Estimates, from a fitted model

# ML-estimated Debye temperature [K]; ML-estimated polycrystalline bulk modulus [GPa]; ML-estimated formation enthalpy [eV/at.]; ML-estimated linear coefficient of thermal expansion [10⁻⁶/K]; ML-estimated atomic volume Ω [Å³ per atom]
Re0.78Ti0.22 is 330 314 -0.19 6.4 15.03
VNbTiN3 is 736 282 -1.41 8.5 9.79
Mo6Sn6Y is 371 137 -0.15 9.4 19.48
Mg0.75Zn2.25Bi2 is 166 44.8 -0.11 16.2 26.2
BaCu2Sn2 is 240 56 -0.39 17.4 23.4
Pt6Mo2Ce3 is 181 144 -0.83 10.2 19.13
Sm3Te2Se2 is 208 60 -1.92 13.0 28.5
Pt3Bi4Y3 [No. 220] is 192 105 -0.93 12.4 24.0